Machine-learning estimates for possibly hypothetical materials (not simulated directly).

* Ba4Zn2Cu5Ge10Pd6 (R-3): ML-r2SCAN ε_2 at 3 eV excluding the intraband (Drude) term 10.2
* zinc scandium chromium oxide ZnSc2CrO6 (R3): ML-r²SCAN+U shifted to the HSE06 gap index of refraction at 589 nm 2.40
* barium calcium tin oxide BaCaSn2O6 (Pmn2_1): ML-r2SCAN average ħω_LO 60.7 meV
* potassium plutonium fluoride K3PuF7 (Cm): ML-r²SCAN+U magnetic moment 0.351 μB per atom
* Nb4SnS2N (P-6m2): ML-r2SCAN ε_2 at 3 eV excluding the intraband (Drude) term 13.9
* C14H19N3 (P2_1): ML-r²SCAN + spin-orbit coupling conduction-band spin splitting 0.0 meV
* Cu2TaO4Cl (P-1): ML-r²SCAN+U ratio of bulk to shear moduli (K/G) 2.27
* SrTlSb2Pb2F17 (Pmc2_1): ML-r²SCAN shifted to the HSE06 gap energy at which direct absorption first reaches 1 per micrometre 5.87 eV
* Ba7CaIn4Se11S3 (I-42d): ML-HSE06 predicted smallest direct gap 3.03 eV
* CsV3 intermetallic (I-4m2): ML-r2SCAN bulk modulus B 27 GPa
* Sr2NiO2F2 (I4/mmm), at 300 K: ML-r²SCAN+U cutoff frequency for 50% of the phonon heat transport 72.6 cm⁻¹
* magnesium lead phosphide MgPbP14 (Pnma): ML-r2SCAN energy separation to the next conduction band 0.00 eV
* Ba2Mg2ZnCu2Rh (P4/mmm): ML-r2SCAN ρ × λ (worst axis) 31.9 ×10⁻¹⁶ Ω m²
* tetragonal Y2Ge2O7(100) deposited on monoclinic HfO2(11-1): ML-r²SCAN+rVV10 potential step due to the interface dipole 0.37 eV
* K4Cu2Te2S (Pbca): ML-r2SCAN conduction-band Fröhlich electron–phonon coupling constant 2.09
* Eu2Ir2O7 (Fd-3m): ML-r2SCAN absorptive part ε_2 of the interband dielectric function averaged from 800 to 2500 nm 10.0
* lutetium vanadium sulfide LuVS4 (C2/m), at T = 300 K: ML-r2SCAN lattice thermal conductivity (k_L) 3.04 W/mK
* Cr2Pt5Pd (Amm2): ML-r2SCAN rms Fermi velocity ⟨v_F²⟩^(1/2) 2.53 ×10⁵ m/s
* NbNi3AsP4 (Pm): ML-r²SCAN+rVV10 bare Drude plasma energy 3.27 eV
* potassium iron iodide KFeI3 (C2/c): ML-r²SCAN+U+rVV10 predicted V(dE_g/dV) 1.06 eV
* dysprosium hafnium tantalum oxide DyHf3Ta3O16 (I-42d): ML-r²SCAN+rVV10 valence-band separation E_v1 − E_v2 0.000 eV
* osmium arsenide OsAs (C2/m): ML-r2SCAN constant-volume specific heat (Cv, 298 K) 0.175 J g⁻¹ K⁻¹
* sodium molybdenum oxide Na3MoO4 (P-43m), (100) surface, from the bulk band edges: ML-r2SCAN electron affinity χ 1.70 eV
* GaSn2GeS4 (P1): ML-r²SCAN shifted to the HSE06 gap energy at which direct absorption first reaches 10 per micrometre 1.85 eV